Compound, Space group, Method, Result
tetragonal TaRhIr2, No. 123, ML-DFT-r2SCAN, plasma frequency 5.71 eV
orthorhombic Hf3MnCo2, No. 44, ML-DFT-r2SCAN, plasma frequency 3.11 eV
orthorhombic Ba3MgSn3, No. 63, ML-DFT-r2SCAN, plasma frequency 0.90 eV
tetragonal Ti3Mn, No. 123, ML-DFT-r2SCAN, plasma frequency 3.85 eV
VGa15Cu4, Fm-3m, ML-DFT-r2SCAN, plasma frequency 4.37 eV
monoclinic Mg3Cd2Fe, No. 13, "ML-r2SCAN, from the Fermi surface", mean plasma frequency 4.32 eV
rhombohedral Zr2Sn3Zn3, No. 160, ML-DFT-r2SCAN, plasma frequency 3.90 eV
rhombohedral Gd8Bi3PS4, No. 148, ML-DFT-r2SCAN, plasma frequency 2.47 eV
Ca3YIn4, P4/mmm, ML-DFT-r2SCAN, plasma frequency 4.84 eV
orthorhombic Mg5Ni6Sn, No. 65, ML-DFT-r2SCAN, plasma frequency 5.23 eV
orthorhombic LaAuAl2As, No. 31, ML-DFT-r2SCAN, plasma frequency 3.53 eV
orthorhombic ScFeRu, No. 74, ML-DFT-r2SCAN, plasma frequency 3.90 eV
orthorhombic La6AsP4, No. 63, ML-r2SCAN+rVV10, plasma frequency 1.94 eV
tetragonal MoCo6Al, No. 123, ML-DFT-r2SCAN, plasma frequency 3.29 eV
triclinic Zr9ScPa9TiPd12Pt3, No. 1, ML-DFT-r2SCAN, plasma frequency 1.96 eV
tetragonal Ba2PdAl7, No. 115, ML-DFT-r2SCAN, plasma frequency 3.80 eV
Y8In2Sn5Ru3, P6/mmm, ML-DFT-r2SCAN, plasma frequency 2.23 eV
tetragonal YRh2IrSi, No. 123, ML-DFT-r2SCAN, plasma frequency 2.30 eV
tetragonal Au6MgNi2, No. 119, ML-DFT-r2SCAN, plasma frequency 4.67 eV
monoclinic Ni8Bi3SbPd12, No. 6, ML-DFT-r2SCAN, plasma frequency 2.92 eV
Sr2Ni3PdGe4, P-4m2, ML-DFT-r2SCAN, plasma frequency 4.58 eV
SrSnPd4, F-43m, ML-DFT-r2SCAN, plasma frequency 3.69 eV
PdGa3Al2, P-1, ML-DFT-r2SCAN, plasma frequency 5.88 eV
rhombohedral UZr6Sn4, No. 166, ML-DFT-r2SCAN, plasma frequency 2.40 eV